Q: What does ML-HSE06 hybrid DFT give for Fe2WO6 in Cm?
A: The ε_∞ is 4.61.

Q: What does ML-r2SCAN meta-GGA give for a (201)-oriented V4Fe15CoCu2Pt2 surface in Pm-3?
A: The work function is 4.42 eV.

Task: estimate the ML-r²SCAN+rVV10 result for a-SnSiGaOx (Sn:Si:Ga = 57:26:17) (remark: a learned potential made the glass).
Answer: elastic modulus 102 GPa

Q: What does ML-HSE06 with spin-orbit coupling give for BaMgPo2 in Pnma?
A: The estimated band gap E_g is 1.25 eV.

Q: What does ML-r²SCAN+rVV10 give for a-AlBaSiScOx (Al:Ba:Si:Sc = 59:16:13:12) (remark: a learned potential made the glass)?
A: The formation energy relative to the pure elements is -3.29 eV/atom.

Task: estimate the ML-r²SCAN with HSE06 band edges result for a Nd-for-Zn substitution in ordered Mg0.125Zn0.875O in Cm (remark: further charges may be stable; 4f levels left out).
Answer: (0/-1) level relative to the valence band maximum 3.32 eV

Q: What does ML-r2SCAN meta-GGA give for Mn8NbVOs2 in P1?
A: The formation energy is -0.03 eV/atom.

Task: estimate the ML-r2SCAN meta-GGA result for Sc13At2 in P31m.
Answer: bulk modulus K 55 GPa

Task: estimate the ML-r2SCAN meta-GGA result for SrTaPt6 in P4/mmm.
Answer: ω_p 3.28 eV

Task: estimate the ML-r²SCAN+rVV10 result for a-Al-P-Si-O-N (cation ratio Al:P:Si = 52:32:16, N/(N+O) = 0.38) (remark: a learned potential made the glass).
Answer: elastic modulus 154 GPa

Task: estimate the ML-r2SCAN meta-GGA result for Ir2PtB2 in I4/mmm.
Answer: bulk modulus K 299 GPa

Task: estimate the ML-r²SCAN with HSE06 band edges result for interstitial H in CaO in P63mc (in the growth that favours it most) (remark: further charges may be stable).
Answer: formation energy (E_F = E_g/2) 1.06 eV

Task: estimate the ML model of the study of adsorption in HSE06 (starting from r²SCAN's structures) result for a (021)-oriented V2Mo4Ga3C3 surface in C2/c.
Answer: HSE06 adsorption energy of CO -1.86 eV

Task: estimate the ML-r2SCAN meta-GGA result for a (10-1)-oriented Zr4W3Ga3Re2 surface in C2/m.
Answer: surface formation energy 2.46 J/m²

Task: estimate the ML-r²SCAN+rVV10 result for Ba2SrLi4Zn2Ge3 in Cmmm.
Answer: formation energy -0.47 eV/atom

Q: What does ML-r²SCAN, quasi-harmonic to first order give for Ga15Cu4Sn12Pt5 in P312?
A: The mean linear thermal expansion coefficient at 300 K from r2SCAN is 14.6 10⁻⁶/K.